Machine-learning estimates, not calculations

Formula; Symmetry; Case; Method; Remark; Result
2H-WS2; -; defect pair of silicon incorporated on the tungsten sublattice and selenium incorporated on the sulfur sublattice; surrogate HSE06; -; association energy for Se_S^{0} + Si_W^{-2} → (Se_S-Si_W)^{-2} (positive = bound) -0.04 eV
SnO; P4/nmm; C migration by the interstitial mechanism, tetragonal, charge +4; estimated r²SCAN; -; migration barrier 1.05 eV
rutile SnO2; -; defect pair of nitrogen in an interstitial position and carbon incorporated on the oxygen sublattice; estimated HSE06; -; association energy for C_O^{+2} + N_i^{-1} → (C_O-N_i)^{+1} (positive = bound) 2.9 eV
Si; -; defect pair of vanadium in an interstitial position and substitutional nitrogen; ML-predicted HSE06; -; association energy for N_Si^{0} + vanadium_i^{+1} → (N_Si-vanadium_i)^{+1} (positive = bound) 1.89 eV
HfZrO4; Pc, no. 7; defect pair of lithium incorporated on the hafnium sublattice and fluorine incorporated on the oxygen sublattice, ordered alloy; ML-predicted HSE06; -; association energy for neutral defects (positive = bound) 4.96 eV
GaN; -; defect pair of sulfur incorporated on the nitrogen sublattice and hafnium incorporated on the gallium sublattice; estimated HSE06; -; association energy for Fermi level in the middle of the gap (positive = bound) -0.75 eV
hexagonal La2O3; P-3m1; vacancy of O next to interstitial Mn; ML-HSE06; -; association energy for v_O^{0} + Mn_i^{-1} → (v_O-Mn_i)^{-1} (positive = bound) 0.65 eV
monoclinic HfO2; P21/c; Br on O's site next to Na on Hf's site; ML-estimated HSE06; shallow levels aren't counted; triple donor level (+3/+2) below Ec 4.91 eV
rutile GeO2; -; defect pair of selenium incorporated on the oxygen sublattice and antimony incorporated on the germanium sublattice; ML-estimated HSE06; shallow levels aren't counted; triple donor level (+3/+2) above Ev 0.4 eV
β-Ga2O3; C2/m; Lu on Ga's site next to O on Ga's site; ML-estimated HSE06; shallow levels aren't counted; double donor level (+2/+1) above Ev 0.92 eV
2H-WSe2; -; defect pair of rhenium incorporated on the tungsten sublattice and sodium incorporated on the tungsten sublattice; surrogate HSE06; shallow levels aren't counted; acceptor level (0/−1) above Ev 0.42 eV
hcp Ti; P63/mmc, no. 194; titanium-vacancy-assisted migration of titanium-site fluorine; surrogate r²SCAN; -; migration barrier 1.26 eV
WC-type TaN; P-6m2, no. 187; nitrogen-vacancy-assisted migration of nitrogen-site lithium; ML-estimated r²SCAN; -; migration barrier 4.18 eV
diamond (C); -; defect pair of substitutional oxygen and substitutional barium; ML-predicted HSE06; -; association energy for Ba_C^{-1} + O_C^{0} → (Ba_C-O_C)^{-1} (positive = bound) 6.06 eV
zinc-blende SiGe; -; defect pair of sodium in an interstitial position and arsenic incorporated on the silicon sublattice, ordered alloy; ML-predicted HSE06; -; association energy for Fermi level in the middle of the gap (positive = bound) -0.34 eV
alpha-quartz SiO2; -; defect pair of hydrogen in an interstitial position and lithium incorporated on the silicon sublattice; ML-estimated HSE06; shallow levels aren't counted; acceptor level (0/−1) above Ev 2.58 eV
baddeleyite (ZrO2); -; defect pair of lutetium incorporated on the zirconium sublattice and gallium incorporated on the zirconium sublattice; ML-predicted HSE06; shallow levels aren't counted; transition level (0/−2) above Ev 1.37 eV
alpha-Al2O3; -; defect pair of manganese in an interstitial position and carbon in an interstitial position; estimated HSE06; -; association energy for C_i^{-1} + Mn_i^{+1} → (C_i-Mn_i)^{0} (positive = bound) 2.6 eV
Ge; -; defect pair of carbon in an interstitial position and substitutional aluminum; ML-estimated HSE06; -; association energy for neutral defects (positive = bound) 1.07 eV
rhombohedral perovskite LaAlO3; -; defect pair of carbon in an interstitial position and hafnium incorporated on the aluminum sublattice; ML-predicted HSE06; -; association energy for neutral defects (positive = bound) 2.15 eV
α-BeO; -; defect pair of phosphorus incorporated on the beryllium sublattice and lanthanum incorporated on the beryllium sublattice; estimated HSE06; -; association energy for La_Be^{+1} + P_Be^{+1} → (La_Be-P_Be)^{+2} (positive = bound) -0.34 eV
bixbyite In2O3; -; defect pair of fluorine in an interstitial position and selenium incorporated on the oxygen sublattice; ML-HSE06; -; association energy for Se_O^{+4} + F_i^{+1} → (Se_O-F_i)^{+5} (positive = bound) 2.09 eV
MgO; -; defect pair of gallium incorporated on the magnesium sublattice and arsenic incorporated on the oxygen sublattice; ML-predicted HSE06; -; association energy for As_O^{-1} + Ga_Mg^{+1} → (As_O-Ga_Mg)^{0} (positive = bound) 1.36 eV
4H-SiC; P63mc, no. 186; carbon-vacancy-assisted migration of carbon-site yttrium, triply positive; ML-estimated r²SCAN; -; migration barrier 5.42 eV
GaAs; -; defect pair of titanium incorporated on the gallium sublattice and selenium incorporated on the arsenic sublattice; surrogate HSE06; -; association energy for Se_As^{+1} + Ti_Ga^{+1} → (Se_As-Ti_Ga)^{+2} (positive = bound) -0.37 eV
zinc-blende BAs; -; defect pair of titanium incorporated on the boron sublattice and gallium incorporated on the arsenic sublattice; surrogate HSE06; shallow levels aren't counted; donor level (+1/0) below Ec 1.76 eV
GaSb; -; defect pair of oxygen incorporated on the antimony sublattice and fluorine incorporated on the antimony sublattice; ML-HSE06; -; association energy for F_Sb^{0} + O_Sb^{-1} → (F_Sb-O_Sb)^{-1} (positive = bound) 0.8 eV
2H-MoS2; P63/mmc, no. 194; defect pair of tungsten incorporated on the molybdenum sublattice and antimony incorporated on the molybdenum sublattice; ML-estimated HSE06; -; association energy for Sb_Mo^{-1} + W_Mo^{0} → (Sb_Mo-W_Mo)^{-1} (positive = bound) -0.11 eV
ZnO; -; defect pair of a native zinc interstitial and lithium in an interstitial position; ML-HSE06; shallow levels aren't counted; transition level (+3/+1) below Ec 0.25 eV
ZnSe; F-43m; Si migration by the vacancy mechanism, zinc-blende, on Zn's site, paired with a vacancy of Zn, charge 0; ML-r²SCAN; -; migration barrier 1.95 eV
Y2O3; Ia-3; Hf migration by the vacancy mechanism, bixbyite, on Y's site, paired with a vacancy of Y, charge -2; estimated HSE06; -; migration barrier 3.17 eV
wurtzite AlN; P63mc; Sn on Al's site next to Ti on Al's site; estimated HSE06; -; association energy for Sn_Al^{+1} + Ti_Al^{+1} → (Sn_Al-Ti_Al)^{+2} (positive = bound) -0.53 eV